{"compound": "Hf3Cu4Ge2", "space_group": "No. 189", "system": "(10-11) face", "method": "ML-RPBE", "N adsorption energy (RPBE) [eV]": -1.97}
{"compound": "Zn2In3Ga4", "space_group": "No. 2", "system": "(-3 1 1) face", "method": "ML-RPBE", "N adsorption energy (RPBE) [eV]": 0.80}
{"compound": "CeSiO", "space_group": "No. 63", "system": "(0 1 0) face", "method": "an ML model of the study of adsorption in HSE06+D4 (starting from r²SCAN's structures)", "ΔE_ads of H (HSE06-D4) [eV]": -0.07}
{"compound": "Co2Ge", "space_group": "P4/nmm", "system": "(112) surface", "method": "ML-RPBE", "O adsorption energy (RPBE) [eV]": 0.13}
{"compound": "Zn8CrP3O16", "space_group": "Cm", "system": "(101) surface", "method": "ML-RPBE", "H adsorption energy (RPBE) [eV]": -0.01}
{"compound": "Y2SnTe", "space_group": "No. 194", "system": "(20-21) face", "method": "ML-RPBE", "N adsorption energy (RPBE) [eV]": -0.62}
{"compound": "WRhP2", "space_group": "No. 194", "system": "(10-14) face", "method": "ML-RPBE", "Cl adsorption energy (RPBE) [eV]": -1.12}
{"compound": "Au2Sb", "space_group": "No. 225", "system": "(1 1 1) face", "method": "ML-RPBE", "S adsorption energy (RPBE) [eV]": 0.29}
{"compound": "ScV4Ni4P4", "space_group": "No. 87", "system": "(2 3 1) face", "method": "ML-r2SCAN", "carbon adsorption energy calculated with the r²SCAN functional [eV]": 1.43}
{"compound": "Mo2MnCu2", "space_group": "No. 127", "system": "(2 1 1) face", "method": "ML-r2SCAN", "fluorine adsorption energy calculated with the r²SCAN functional [eV]": -1.70}
{"compound": "Hf4VBi2", "space_group": "No. 140", "system": "(0 0 1) face", "method": "ML-RPBE", "H adsorption energy (RPBE) [eV]": -0.78}
{"compound": "HfNb3BiS", "space_group": "No. 99", "system": "(0 0 1) face", "method": "ML-RPBE", "N adsorption energy (RPBE) [eV]": 0.83}
{"compound": "Ta4In4Ge3N8", "space_group": "No. 166", "system": "(01-12) face", "method": "an ML model of the study of adsorption in HSE06+D4 (starting from r²SCAN's structures)", "OH adsorption energy (HSE06+D4) [eV]": -1.06}
{"compound": "Y2Ru5O9", "space_group": "No. 139", "system": "(1 0 3) face", "method": "an ML model of the study of adsorption in HSE06 (starting from r²SCAN+rVV10's structures)", "E_ads of CO (HSE06) [eV]": -2.57}
{"compound": "SmTi2VN", "space_group": "Cmcm", "system": "(010) surface", "method": "ML-RPBE", "H adsorption energy (RPBE) [eV]": -0.81}
{"compound": "CuOsP", "space_group": "No. 229", "system": "(1 1 0) face", "method": "ML-RPBE", "N adsorption energy (RPBE) [eV]": 0.05}